None of the values below was calculated or measured; each is a machine-learned estimate of what the named method would yield. Some random noise has been added.

Within the ML-HSE06 approximation, the pair stabilization energy (energy saved by combining two neutral defects into a neutral complex) for an interstitial Mn atom immediately neighbouring the S interstitial in SiGe, ordered as zinc blende (the real alloy is random) takes the value 1.3 eV.
Note that the ML-HSE06 binding energy for F on the Si sublattice with the Fe_Ge substitutional defect as its nearest neighbour in SiGe (remark: all defects neutral) is about 2.0 eV.
The ML-HSE06 value of the neutral binding energy (referenced to the two isolated neutral defects, positive if pairing is favoured) for a pair of adjacent defects in Ge comprising an extra S atom between lattice sites and the Mg-on-Ge substitution is 1.4 eV.
We report the ML-HSE06 pairing energy (isolated neutral defects minus neutral pair, positive if bound) for a single Ni atom replacing Si immediately neighbouring a single Mo atom replacing Si in Si (Fd-3m) as 1.1 eV.
System: a defect pair in Si (Fd-3m) with Fe substituting for Si next to the Ge_Si substitutional defect; functional: ML-HSE06; pair binding energy (energy of the isolated neutral defects minus that of the neutral pair): 0.1 eV.
In this work, the binding energy of the added interstitial for a single B interstitial added to a monovacancy with one Sb substituted in its first shell in silicon (remark: all defects neutral) at the ML-HSE06 level is 6.68 eV.
The ML-HSE06 number for the interstitial binding energy (relative to the existing neutral cluster and a distant neutral interstitial, positive if bound) of Si containing Ti at an interstitial site attached to a monovacancy with one Zn substituted in its first shell is about 3.00 eV.
With exchange and correlation described by ML-HSE06, the pair stabilization energy (energy saved by combining two neutral defects into a neutral complex) for Ge containing substitutional H on the Ge site and Pd occupying one Ge site as nearest neighbours is about 1.64 eV.
Applied to the 1NN complex of the S_i defect with a single As atom replacing Si in SiGe, ordered as zinc blende (the real alloy is random), ML-HSE06 gives the neutral-pair binding energy (positive when the pair is more stable than its separate neutral parts) as about 0.81 eV.
This section concerns one Cr atom in an interstitial position directly beside As substituting for Si in silicon (remark: all defects neutral), whose pair binding energy in ML-HSE06 is about 0.2 eV.
